# Learned estimates of DFT results for known or invented materials

glassy (Al2O3)0.299(SrO)0.481(SiO2)0.221 by ML-r²SCAN (remark: a learned potential made the glass) → estimated bandgap with tail states 3.99 eV
In3As5O12 (space group I212121) by ML-r2SCAN+U → formation energy -1.53 eV atom⁻¹
Er2PrLaSe4 (space group P-3m1) by ML-r²SCAN (remark: 4f levels left out) → estimated energy band gap 0.00 eV
monolayer TiS3 on IrTe2 by ML-r2SCAN+rVV10 with HSE06 band edges (remark: this method failed a lab check) → n-type Schottky barrier height 0.50 eV